PtV₈W₃ (I4̄m2, tetragonal) | ML-DFT-r2SCAN | modulus of rigidity (G): 98 GPa
PbZrₓTi₁₋ₓO₃ (x = 0.5)/BaSnO₃ heterojunction, coherently strained to (001)-oriented PbHfO₃ | an ML model of a dielectric-dependent hybrid + spin-orbit coupling (remark: this method failed a lab check) | barrier height for electrons going from PbZr₀.₅Ti₀.₅O₃ to BaSnO₃: -1.41 eV